Estimated by a model fitted to DFT

Crystal, Functional, Remark, Interfacial work of separation [J/m²]
tetragonal niobium tetratelluride (110) on top of orthorhombic Pd3B(001), ML-predicted r²SCAN+rVV10, -, 1.45
cubic yttrium monoselenide (100) on top of hexagonal CaIn2P2(0001), ML-predicted r²SCAN+rVV10, this method failed a lab check: work of separation, 1.33